HoMg3Mn2Fe2Ni3O14 in Pc, (010) surface, from the bulk band edges
functional: ML-DFT (r2SCAN)
remark: 4f levels left out
ionization potential (IP): 5.03 eV

ZnInGaO4 in P2/m, (11-2) surface, from the bulk band edges
functional: ML-DFT (r2SCAN)
ionization potential (IP): 6.51 eV

PdSe₂O₇(100) slab in P2₁/c, from the bulk band edges
functional: ML-DFT (r2SCAN)
ionization potential (IP): 8.08 eV

Ti₃Si₂GeO₁₂(140) slab in Amm2, from the bulk band edges
functional: ML-DFT (r2SCAN)
ionization potential (IP): 7.89 eV

CaY₂Se₄(001) slab in P2/m, from the bulk band edges
functional: ML-hybrid DFT (HSE06)
ionization potential (IP): 4.06 eV

Sr₃Ge₂La₆O₁₆(101) slab in P-1, from the bulk band edges
functional: ML-hybrid DFT (HSE06)
ionization potential (IP): 5.93 eV

Ca₃B₂O₆(001) slab in I4/mmm, from the bulk band edges
functional: ML-DFT (r2SCAN)
ionization potential (IP): 4.94 eV

BaVZn6P3O20 in P21, (101) surface, from the bulk band edges
functional: ML-hybrid DFT (HSE06)
ionization potential (IP): 8.00 eV

Ca₁₂Nb₂Co₃O₂₂(0001) slab in R-3c, from the bulk band edges
functional: ML-DFT (r2SCAN)
ionization potential (IP): 4.83 eV

Li₂BeGeO₄(10-2) slab in P2₁/c, from the bulk band edges
functional: ML-DFT (r2SCAN)
ionization potential (IP): 6.92 eV

orthorhombic Gd₂TiO₅(120) slab, from the bulk band edges
functional: ML-DFT (r2SCAN)
ionization potential (IP): 6.39 eV

KGdSiS₄(001) slab in P2₁, from the bulk band edges
functional: ML-hybrid DFT (HSE06)
ionization potential (IP): 4.78 eV

SnSb₂O₆(22-1) slab in C2/c, from the bulk band edges
functional: ML-hybrid DFT (HSE06)
ionization potential (IP): 6.77 eV

C₁₂H₆Br₂Cu₂CoAl₈(100) slab in C2/c, from the bulk band edges
functional: ML-r2SCAN+rVV10
ionization potential (IP): 4.74 eV

ZnPSeS₂(101) slab in C2/m, from the bulk band edges
functional: ML-r2SCAN+rVV10
ionization potential (IP): 5.96 eV

Sc₂Te₂P₄S₇(010) slab in Fddd, from the bulk band edges
functional: ML-hybrid DFT (HSE06)
ionization potential (IP): 6.06 eV